Approximate values from a learned model for real and hypothetical materials (not calculations)

- Mg(0001) deposited on In2O3(01−12) (corundum structure): ML-r²SCAN+rVV10 (remark: this method failed a lab check) work of separation 2.28 J/m²
- CuZn(110) deposited on C-terminated WC(0001) (tungsten carbide type): ML-r²SCAN+rVV10 (remark: this method failed a lab check) work of separation 4.28 J/m²
- Ce(001) deposited on ZnAl2O4(001) (spinel type): ML-r²SCAN+rVV10 (remark: this method failed a lab check) work of separation 1.65 J/m²
- TiAl(101) on Sn-ended SrSnO3(010) (orthorhombic perovskite structure): ML-r²SCAN+rVV10 (remark: this method failed a lab check) work of separation 3.33 J/m²
- In(101) on B-ended ScB2(11−21) (aluminium diboride structure): ML-r²SCAN+rVV10 (remark: this method failed a lab check) work of separation 1.95 J/m²
- Mg(0001) deposited on YF3(010) (β-YF3 type): ML-r²SCAN+rVV10 (remark: this method failed a lab check) work of separation 0.29 J/m²
- V(110) on La2O3(0001) (A-type sesquioxide structure): ML-r²SCAN+rVV10 (remark: this method failed a lab check) work of separation 1.99 J/m²
- Ni(001) deposited on Mo-terminated Mo3Si(001) (A15 type): ML-r²SCAN+rVV10 (remark: this method failed a lab check) work of separation 4.45 J/m²